According to ML-r²SCAN, Cs3Y2I9 (C2/c) has a ΔEf of -1.75 eV/atom. According to ML-r²SCAN, rhombohedral ErWC2 (R-3m, rhombohedral) has a ΔEf of -0.36 eV/atom. At the ML-r²SCAN+rVV10 level, monoclinic K2Ta4O11 (C2/m, monoclinic) shows a ΔEf of -3.06 eV/atom. At the ML-r²SCAN level, tetragonal Pt5Ir3 (P4/mmm, tetragonal) shows a ΔEf of 0.05 eV/atom. At the ML-r²SCAN+rVV10 level, monoclinic BiSb3Te6 (C2/m, monoclinic) shows a ΔEf of -0.14 eV/atom. At the ML-r²SCAN+rVV10 level, rhombohedral PtPd3Sb12 (R-3, rhombohedral) shows a ΔEf of -0.28 eV/atom. At the ML-r²SCAN+U+rVV10 level, orthorhombic Nb2MoO7 (Imm2, orthorhombic) shows a ΔEf of -2.59 eV/atom. According to ML-r²SCAN, rhombohedral Pd5Be4P (R-3m, rhombohedral) has a ΔEf of -0.49 eV/atom.